Estimates for ideal, clean interfaces

| compound | theory | remark | work of separation [J/m²] |
|---|---|---|---|
| cubic CdF2(111)/cubic ZnS(111)A interface | ML-predicted r²SCAN+rVV10 | - | 1.03 |
| I4/mmm TiAl3(001) on Fm-3m Ni(111) | ML-predicted r²SCAN+rVV10 | - | 4.45 |
| hexagonal Lu(0001)/hexagonal WS2(0001) interface | ML-predicted r²SCAN+rVV10 | this method failed a lab check: work of separation | 1.69 |
| tetragonal MnIr(110)/cubic TiTc(110) interface | ML-predicted r²SCAN+rVV10 | - | 4.91 |
| cubic Li(100)/hexagonal ScB2(11-20) interface | ML-predicted r²SCAN+rVV10 | - | 2.3 |
| cubic LaNi2(111)/rhombohedral KErS2(10-14) interface | ML-predicted r²SCAN+rVV10 | this method failed a lab check: work of separation | 1.25 |
| hexagonal MnBi(10-10)/cubic LaBi(100) interface | ML-predicted r²SCAN+rVV10 | - | 0.8 |
| orthorhombic AlGaN2(010) [wurtzite (10-10)]/rhombohedral SrNiF6(11-20) interface | ML-predicted r²SCAN+rVV10 | - | 1.1 |
| cubic ZrB12(111)/cubic NiAl(111) interface | ML-predicted r²SCAN+rVV10 | - | 4.23 |
| hexagonal AlB2(0001)/cubic AuZn(111) interface | ML-predicted r²SCAN+rVV10 | - | 2.3 |
| cubic ZrW2(110)/orthorhombic GdGaO3(001) interface | ML-predicted r²SCAN+rVV10 | this method failed a lab check: work of separation | 3.18 |
| P63/mmc MnBi(10-10) on Fm-3m SrCl2(111) | ML-predicted r²SCAN+rVV10 | this method failed a lab check: work of separation | 0.36 |
| cubic PdGa(100)/hexagonal SrIn2P2(0001) interface | ML-predicted r²SCAN+rVV10 | this method failed a lab check: work of separation | 1.98 |
| rhombohedral YOF(0001)/rhombohedral RbTmO2(0001) interface | ML-predicted r²SCAN+rVV10 | - | 0.18 |
| cubic KF(100)/monoclinic GdTaO4(001) interface | ML-predicted r²SCAN+rVV10 | - | 0.94 |
| cubic Co(111)/tetragonal Nb4O5(201) interface | ML-predicted r²SCAN+rVV10 | - | 2.76 |
| cubic TiC(100)/cubic TbNiSb(100) interface | ML-predicted r²SCAN+rVV10 | this method failed a lab check: work of separation | 2.07 |
| cubic SrPd2(100)/hexagonal Tb(10-10) interface | ML-predicted r²SCAN+rVV10 | - | 2.98 |
| cubic SrPd2(110)/cubic Au(100) interface | ML-predicted r²SCAN+rVV10 | - | 2.48 |
| hexagonal C(0001)/tetragonal Cu2CdSiTe4(001) interface | ML-predicted r²SCAN+rVV10 | this method failed a lab check: work of separation | 0.28 |
| cubic ZrW2(110)/cubic LaMg3(100) interface | ML-predicted r²SCAN+rVV10 | - | 3.09 |
| F-43m GaAs(111)A on Amm2 La4O4Se3(100) | ML-predicted r²SCAN+rVV10 | - | 0.6 |
| tetragonal Ti5Se4(100)/hexagonal MoS2(0001) interface | ML-predicted r²SCAN+rVV10 | this method failed a lab check: work of separation | 0.3 |
| cubic Ta3Al2C(100)/tetragonal Ta2Se(001) interface | ML-predicted r²SCAN+rVV10 | - | 1.36 |